Estimated by a model fitted to DFT

crystal  functional  remark  result
P6/mmm FeSn(0001) on P63/mcm Ta5N6(0001)  ML-predicted r2SCAN+rVV10  -  work of separation per unit area 2.74 J/m^2
Al(001)–TiO2-terminated SrTiO₃(001) (cubic perovskite structure) interface  ML-predicted r2SCAN+rVV10  this method failed a lab check: a work of adhesion's change between two substrates  interface separation energy 1.19 J/m^2
Cu₃Au(111)–B-terminated MgB₂(0001) (aluminium diboride structure) interface  ML-predicted r2SCAN+rVV10  this method has passed no lab check, and failed one on pairs that react  interface separation energy 3.59 J/m^2
Mo₂GaC(0001) on top of Ti₃SiC₂(101̄2)  ML-predicted r2SCAN+rVV10  -  work of separation per unit area 4.86 J/m^2
CoGe₂(201) on top of Si(110)  ML-predicted r2SCAN+rVV10  this method failed a lab check: work of separation  work of separation per unit area 2.23 J/m^2
I4/mcm CuAl2(110) on P-3m1 Sc2C(01-11)  ML-predicted r2SCAN+rVV10  -  work of separation per unit area 2.24 J/m^2
YF₃(101) on top of AlAs(111)A  ML-predicted r2SCAN+rVV10  -  work of separation per unit area 0.86 J/m^2
Ta₂C(0001) on top of Cs₂S(100)  ML-predicted r2SCAN+rVV10  this method failed a lab check: work of separation  work of separation per unit area 0.55 J/m^2
Al(111) on top of BaZnOS(010)  ML-predicted r2SCAN+rVV10  this method failed a lab check: work of separation  work of separation per unit area 0.55 J/m^2
Pm-3m SrTl(100) on Cmcm La3TaO7(001)  ML-predicted r2SCAN+rVV10  this method failed a lab check: work of separation  work of separation per unit area 0.71 J/m^2
Pm-3n Cr3Si(111) on Pmn21 Cu2MgSiSe4(110)  ML-predicted r2SCAN+rVV10  this method failed a lab check: work of separation  work of separation per unit area 2.01 J/m^2
I41md TaAs(103) on P63/mcm Ti5Si3(10-10)  ML-predicted r2SCAN+rVV10  -  work of separation per unit area 3.36 J/m^2